# Predictions of a model fitted to DFT (not calculations)

monoclinic Ce<sub>3</sub>P<sub>2</sub>N<sub>2</sub> (C2/m) / ML-r2SCAN meta-GGA / volume: 19.8 Å³ per atom
tetragonal Ba<sub>2</sub>RbCs<sub>2</sub>Cl<sub>7</sub> (I4/mmm) / ML-r2SCAN+rVV10 / hole mass (along c): 9.8 m_e
trigonal ThNaKCl<sub>6</sub> (P-31c) / ML-r2SCAN+rVV10 shifted to the HSE06 gap / efficiency of an ideal solar cell 0.5 μm thick by direct absorption: 0.0 %
tetragonal Ru<sub>3</sub>Ti<sub>2</sub>Zr (P4/mmm) / ML-r2SCAN meta-GGA / sunlight absorbed by an opaque piece: 43.0 %